Machine-learning estimates (not first-principles results).

ML-r2SCAN gives α-CdCrO4 a hole mass of 1.9 m_0.